Task: estimate the ML-r2SCAN result for Sn$_{2}$GaIn$_{6}$ (C2/m).
Answer: predicted band gap 0.00 eV

Task: estimate the ML-RPBE result for the (301) surface of WTa$_{2}$O$_{6}$ (P4$_{2}$/mnm).
Answer: ΔE_H (RPBE) -0.42 eV

Task: estimate the ML model of a dielectric-dependent hybrid with spin–orbit coupling result for a PbTiO$_{3}$/SrHf$_{0.5}$Ti$_{0.5}$O$_{3}$ heterostructure grown on GdScO$_{3}$(001) (remark: this method failed a lab check).
Answer: valence band step from SrHf$_{0.5}$Ti$_{0.5}$O$_{3}$ to PbTiO$_{3}$ 1.34 eV

Q: What does ML-r2SCAN+rVV10 with HSE06 band edges give for Pm-3m Fe4N(110) on Pca21 PtGeSe(100), fit 2 (remark: this method failed a lab check)?
A: The electron Schottky barrier is 0.27 eV.

Task: estimate the ML-r2SCAN result for the (101) surface of Pd$_{2}$Ca$_{3}$Sb (Pnma).
Answer: work function φ 2.79 eV

Q: What does ML-r2SCAN give for Hf$_{6}$Rb$_{2}$KSb$_{6}$O$_{3}$ (P$\bar{6}$m2)?
A: The bulk modulus K is 44.9 GPa.

Task: estimate the ML-r2SCAN+rVV10 result for Sn$_{3}$CuCa (I4mm).
Answer: ΔE$_{f}$ -0.25 eV per atom

Q: What does ML-r2SCAN give for a-SiO$_{2}$/(Ra,La)O$_{x}$/a-HfO$_{2}$ (Ra:La = 75:25 in the interlayer) (remark: a learned potential made the glass; this method failed a lab check; the HfO2 is largely crystalline)?
A: The ΔVt is -1.025 V.

Q: What does ML-r2SCAN+rVV10 give for a-SiYAlON (24.3 at.% Si, 12.8 at.% Y, 5.6 at.% Al, 19.5 at.% O and 37.8 at.% N) (remark: a learned potential made the glass)?
A: The E-modulus is 158 GPa.

Task: estimate the ML-r2SCAN+rVV10 result for Fm-3m Co2FeSi(110) on R-3m Bi2Se3(0001) (remark: this method failed a lab check).
Answer: work of separation 1.23 J m⁻²

Q: What does ML-r2SCAN+rVV10 give for Fd-3m Si(110) on P21/m HfSe3(001) (remark: this method failed a lab check)?
A: The work of separation is 0.85 J m⁻².

Task: estimate the ML-r2SCAN+rVV10 with HSE06 band edges result for interstitial H in Be2BiF (P21/c) (remark: further charges may be stable).
Answer: charge-state transition level (0/1-) referenced to the VBM 0.47 eV